ML estimates for known or invented materials (not first-principles results).

Formula & Space group & Case & Functional & Remark & Result \\
\hline
GdSi2 on top of 4H-SiC(000-1) & - & - & ML-r²SCAN with HSE06 band edges & this method failed a lab check; 4f levels left out & electron barrier height 2.51 eV \\
Sn-ended 211 MAX-structured Zr2SnC(0001) with a Rh(001) overlayer & - & - & ML-r²SCAN+rVV10 & this method failed a lab check & separation work 4.35 J/m^2 \\
EuFeSe3 & No. 62 & - & ML-r²SCAN+U & - & E_form -1.09 eV per atom \\
Rb2TeH2O7 & No. 5 & - & ML-r²SCAN+rVV10 & - & electron effective mass m* 0.66 mₑ \\
SbO(AsO4) & P212121 & Ge on Sb's site & ML-HSE06 & further charges may be stable & (-1/0) defect level above the top of the valence band 1.33 eV \\
ErTiBi & No. 129 & - & ML-r2SCAN & - & bulk modulus B0 77 GPa \\
a-Si0.4Nb0.35Ta0.25O2.3 & - & - & ML-r2SCAN & a learned potential made the glass & static relative permittivity εr 11.2 \\
rock salt-structured TiN(001) with an Ag(111) overlayer & - & - & ML-r²SCAN+rVV10 & this method failed a lab check & separation work 1.39 J/m^2 \\